Estimates, from a fitted model

Columns: ML-estimated linear thermal expansion coefficient [10⁻⁶/K]; ML-estimated Debye characteristic temperature [K]
B2NiTi5 = 9.3 573
EuMo2NiO8 = 6.9 347
Fe5Ho3O12 = 8.1 504
CdS8Ta4 = 10.4 244
Ga0.35Fe1.65O3 = 9.4 580
triclinic HO6ScSi2 [P-1] = 6.6 606
Pd0.4Nb0.6As = 10.1 340
BeGa2Te4 = 9.7 231
orthorhombic CuFeLiO3 [Cmce] = 13.5 464
Ta0.3Cr0.7B1.92 = 8.3 784
Ti1.2Pt0.8 = 11.0 283
Se3Zn4 = 13.3 261
GeNi2 = 14.7 339
Mg3NiO13Te3 = 8.4 553
K2O6Se2Zn = 28.9 300
Sr2Te = 20.8 196